LaPO4 (lanthanum orthophosphate) (space group Pc) was studied in ML-r²SCAN, where its hole mass equals 5 m_e. Within ML-HSE06 + spin-orbit coupling, the junction between HgxCd1−xTe (x = 0.125) and CdTe on a (001) GaAs0.125Sb0.875 substrate (remark: this method failed a lab check) is found to have a hole barrier from the first layer into the second of 0.1 eV. NaMgAs (001) (space group P4/nmm) (from the bulk band edges) was studied in ML-HSE, where its ionization energy equals 3.3 eV. Cu2Ge3O8 (space group P63mc) was studied in ML-HSE, where its electronic permittivity equals 4.0. Within ML-r²SCAN, Ba2Rh2O5 (space group C2/m) is found to have an electronic permittivity of 6.9. Within ML-r2SCAN with HSE06 band edges, a molybdenum vacancy defect (VMo) in Ca5Mo2N7 (space group P-1) (remark: further charges may be stable) is found to have a transition level above valence band (0/-1) of 1.5 eV. Ge5TeO13 (space group P21/c) was studied in ML-HSE, where its electronic permittivity equals 3.9. A calcium vacancy defect (VCa) in CaO (quicklime) (space group Fm-3m) was studied in ML-HSE (remark: further charges may be stable), where its transition level above valence band (+1/0) equals 0.3 eV. non-crystalline Al0.77Hf0.23O1.319N0.197 was studied in ML-r2SCAN+rVV10 (remark: a learned potential made the glass), where its Young's modulus equals 164 GPa. LiAgSO4 (space group C2/c) was studied in ML-r²SCAN (remark: without LO-TO splitting), where its highest zone-center phonon equals 1145 cm⁻¹. anti-CdI2-type Ta2C(0001) covered by Al(111) was studied in ML-r2SCAN+rVV10 (remark: this method failed a lab check), where its work of separation equals 4.1 J/m². Within ML-r²SCAN, Ti3Si6Ni12B2Ir2 (space group P42/mnm) is found to have a bulk modulus of 231 GPa.